# ML estimates for materials that may not exist (not calculations)

At the ML-r2SCAN+rVV10 level, the LaNbO4(010)/ZnIn2Te4(001) interface, fit 2 (remark: this method failed a lab check) shows a separation work of 0.63 J/m^2. According to ML-r2SCAN+rVV10, the (0001) surface of ScAg2 (space group P6222) has a workfunction of 3.91 eV.